Estimates from a network trained on simulations for known or invented materials (not simulated directly)

ML-DFT-r2SCAN predicts that YbAs$_{2}$ in Fd$\bar{3}$m has an atomisation energy per atom including spin-orbit effects of 3.49 eV atom⁻¹.
ML-DFT-r2SCAN gives Sr$_{2}$BaWN$_{4}$ in Pmn2$_{1}$ an atomisation energy per atom including spin-orbit effects of 5.19 eV atom⁻¹.